Machine-learning estimates, not calculations

Within ML-predicted r2SCAN+rVV10, the SrSn2As2 (0001)/Hf (10-11) interface is found to have a work of separation W_sep of 1.82 J/m². Within ML-predicted r2SCAN+rVV10, P63/mmc MnAs(10-10) on Cmcm V2B3(010) is found to have a work of separation W_sep of 2.94 J/m². the LaTaO4 (001)/La2Hf2O7 (110) interface was studied in ML-predicted r2SCAN+rVV10, where its work of separation W_sep equals 1.23 J/m². Within ML-predicted r2SCAN+rVV10, the KAuO2 (010)/InN (11-20) interface is found to have a work of separation W_sep of 0.44 J/m². Within ML-predicted r2SCAN+rVV10, the KN3 (001)/CuPN2 (101) interface is found to have a work of separation W_sep of 0.67 J/m². Within ML-predicted r2SCAN+rVV10, the Ca (110)/TmNiSb (110) interface (remark: this method failed a lab check: work of separation) is found to have a work of separation W_sep of 1.72 J/m². the Sb (0001)/InAs (111)A interface was studied in ML-predicted r2SCAN+rVV10 (remark: this method failed a lab check: work of separation), where its work of separation W_sep equals 0.45 J/m². the ZrS (001)/rhombohedral Ga2O3 (01-12) interface was studied in ML-predicted r2SCAN+rVV10 (remark: this method failed a lab check: work of separation), where its work of separation W_sep equals 1.5 J/m². Within ML-predicted r2SCAN+rVV10, the Zr2Si (211)/PrHg (100) interface is found to have a work of separation W_sep of 2.43 J/m². Within ML-predicted r2SCAN+rVV10, the K (100)/LaCuO3 (01-12) interface is found to have a work of separation W_sep of 2.77 J/m². a film of Ta (110) on CaWO4 (001) (scheelite type) was studied in ML-predicted r2SCAN+rVV10 (remark: this method failed a lab check: a work of adhesion's change between two substrates), where its work of separation W_sep equals 1.68 J/m². the LaPd3 (100)/Ba2NF (0001) interface was studied in ML-predicted r2SCAN+rVV10 (remark: this method failed a lab check: work of separation), where its work of separation W_sep equals 1.07 J/m².